Machine-learning estimates, not calculations

compound; theory; remark; interfacial work of separation [J m-2]
P6_3/mmc Ti2GaN(10-10) on P4_2/mnm GeO2(100); ML-predicted r2SCAN+rVV10; this method failed a lab check: work of separation; 2.12
P6/mmm TaB2(0001) on P-6m2 MoP(10-10); ML-predicted r2SCAN+rVV10; -; 4.57
Pnma Cr3C2(001) on Pmmn Cu3Al(021); ML-predicted r2SCAN+rVV10; -; 3.72
Fm-3m ErAs(100) on Fm-3m Co2MnSi(211); ML-predicted r2SCAN+rVV10; -; 2.35
P6_3/mmc Ti2GaN(0001) on F-43m ZnSe(111)A; ML-predicted r2SCAN+rVV10; this method failed a lab check: work of separation; 2.33
Pm-3m BaMoO3(110) on I4_1/amd Sn(110); ML-predicted r2SCAN+rVV10; -; 0.95
R32 Ni3Se2(01-12) on Ama2 Sr2SnS4(100); ML-predicted r2SCAN+rVV10; this method failed a lab check: work of separation; 0.48
Fd-3m YNi2(100) on P6_3/mmc Ti3Al(0001); ML-predicted r2SCAN+rVV10; -; 3.78
I4/mmm Pt2Si(112) on F-43m ZnS(100); ML-predicted r2SCAN+rVV10; this method failed a lab check: work of separation; 1.21
P-3m1 ZrS2(0001) on P6_3/mmc WSe2(0001); ML-predicted r2SCAN+rVV10; -; 0.3
Fm-3m Cu(111) on Fm-3m Co2MnGa(111); ML-predicted r2SCAN+rVV10; -; 3.57
Cmcm BaPd(010) on I41md NbP(101); ML-predicted r2SCAN+rVV10; -; 1.95
P-62m TaN(11-20) on P4/nmm LaOF(001); ML-predicted r2SCAN+rVV10; this method failed a lab check: work of separation; 1.01
Pb(111) on Ti-ended PbTiO3(100) (tetragonal perovskite structure); ML-predicted r2SCAN+rVV10; this method failed a lab check: a work of adhesion's change between two substrates; 0.5
P2_1/m PbTi3O7(001) on P2_1/c Ag2SiS3(10-1); ML-predicted r2SCAN+rVV10; -; 0.47
Sr(001) on SrO(110) (rock salt structure); ML-predicted r2SCAN+rVV10; this method failed a lab check: a work of adhesion's change between two substrates; 1.13